Rough figures, taken from calculations and perturbed at random.

Checked the approximate r2SCAN (VASP, relaxed) energy change on segregation from the bulk for substitutional C on Si site 3 (5 Ti and 2 Si neighbors) in the film of the amorphous Ti0.50Si0.50/Si contact (sample 3) and got about -1.8 eV.
According to approximate r2SCAN (VASP, relaxed, cutoff ev: 500), the energy change on segregation from the bulk for a substitutional carbon impurity at the a-Ti0.62(Si,Ge)0.38-on-Si0.5Ge0.5 contact (sample 1, atomic plane 4, Si site 1, first shell of 2 Ge and 2 Si) equals -0.3 eV.
In the approximate HSE06 (VASP, unrelaxed) description of a substitutional aluminum dopant at the amorphous-Ti0.50Si0.50-on-Si contact (wide sample 9, atomic layer 1, Si site 5, neighbouring atoms: 2 Ti and 3 Si), the energy change on segregation from the bulk is -1.0 eV.
The approximate HSE06 + spin-orbit coupling functional places the energy change on segregation from the bulk for sample 19 of the contact of amorphous Ti0.50Si0.50 on silicon with Si replaced by S at plane 2, site 1 (4 Si neighbours) at -2.3 eV.
For sample 14 of the contact of amorphous Ti0.50Si0.50 on silicon with Si replaced by S at plane 2, site 1 (4 Si neighbours), approximate HSE06 + spin-orbit coupling gives the energy change on segregation from the bulk as -2.21 eV.
